Rough figures, taken from calculations and perturbed at random.

Estimated pair binding energy (positive means attraction) for C(Si)^{0} + F(C)^{-} + 2 e⁻ → (C(Si)–F(C))^{3-} for the F-C pair (FC–CSi) in 4H-silicon carbide (P6_3mc, no. 186) (approximate HSE06): about 2.05 eV.
For an oxygen divacancy (VO–VO) in zircon (ZrSiO4), the approximate HSE06 pair binding energy (positive means attraction) for V(O)^{2+} + V(O)^{2+} → (V(O)–V(O))^{4+} is 0.92 eV.
Checked the approximate HSE06 pair binding energy (positive means attraction) for EF at the CBM for Sc on Hf's site next to Sc on Hf's site in HfZrO4 (Pc, an ordered alloy) and got about -0.21 eV.
Our approximate HSE06 estimate of the pair binding energy (positive means attraction) for Al(Zn)^{+} + Sn(Zn)^{+} + e⁻ → (Al(Zn)–Sn(Zn))^{+} for the Sn-Al pair (SnZn–AlZn) in zinc oxide is 0.16 eV.
Modelling N on O's site next to N on O's site in HfO2 (Pca21) with approximate r²SCAN, one finds that the pair binding energy (positive means attraction) for N(O)^{0} + N(O)^{+} → (N(O)–N(O))^{+} is about 2.20 eV.
If you need the pair binding energy (positive means attraction) for EF at the VBM for the vacancy-Si pair (VLa–SiAl) in rhombohedral lanthanum aluminate (R-3c, no. 167) (remark: the host may rearrange around Si_Al–v_La(+2); a lower state of Si_Al–v_La(+2) may be missing), approximate HSE06 gives about -0.1 eV.
The pair binding energy (positive means attraction) for F(O)^{+} + V(Y)^{3-} → (F(O)–V(Y))^{2-} for the vacancy-F pair (VY–FO) in cubic yttrium oxide, according to approximate PBE0, is 1.42 eV.
Approximate HSE06 | La on Hf's site next to Mg on Hf's site in HfZrO4 (Pc, an ordered alloy) (remark: the host may rearrange around La_Hf–Mg_Hf(+2); the host may rearrange around La_Hf(+1); the host may rearrange around Mg_Hf(+1); a lower state of Mg_Hf(+1) may be missing) | pair binding energy (positive means attraction) for La(Hf)^{+} + Mg(Hf)^{+} → (La(Hf)–Mg(Hf))^{2+} | 1.15 eV
The approximate PBE0 pair binding energy (positive means attraction) for Be(Ga)^{0} + In(Ga)^{0} → (Be(Ga)–In(Ga))^{0} for Be on Ga's site next to In on Ga's site in β-Ga2O3 (C2/m) is -0.06 eV.
Within the approximate HSE06 approximation, the pair binding energy (positive means attraction) for C(Si)^{0} + Na(i)^{-} → (C(Si)–Na(i))^{-} for the Na-C pair (Na(i)–C(Si)) in α-quartz silica (P3_221, no. 154) (remark: the host may rearrange around C_Si–Na_i(-1); C_Si–Na_i can rearrange into a lower defect; the host may rearrange around Na_i(-1)) takes the value about 2.23 eV.
The approximate HSE06 pair binding energy (positive means attraction) for Mg(Si)^{2-} + Na(i)^{+} → (Mg(Si)–Na(i))^{-} for the Na-Mg pair (Na(i)–Mg(Si)) in quartz (silica) (P3_221, no. 154) is about 2.6 eV.
If you need the pair binding energy (positive means attraction) for C(N)^{0} + Ca(Al)^{-} → (C(N)–Ca(Al))^{-} for C on N's site next to Ca on Al's site in wurtzite AlN (P63mc), approximate HSE06 gives 0.7 eV.
What does approximate r²SCAN give for the pair binding energy (positive means attraction) for C(O)^{2-} + Sr(Zr)^{2-} → (C(O)–Sr(Zr))^{4-} of the Sr-C pair (SrZr–CO) in monoclinic zirconia? -1.8 eV.
Density functional theory with approximate HSE06 puts the pair binding energy (positive means attraction) for Si(Y)^{-} + Zr(Y)^{+} → (Si(Y)–Zr(Y))^{0} for the Zr-Si pair (ZrY–SiY) in cubic yttrium oxide at 0.81 eV.
As for the Y-S pair (YAl–SN) in aluminum nitride, the pair binding energy (positive means attraction) for S(N)^{+} + Y(Al)^{0} → (S(N)–Y(Al))^{+} with approximate PBE0 comes out at about -0.1 eV.
The pair binding energy (positive means attraction) for Al(Si)^{-} + B(C)^{-} → (Al(Si)–B(C))^{2-} obtained with approximate r²SCAN for Al on Si's site next to B on C's site in 4H-SiC (P63mc) is -0.7 eV.
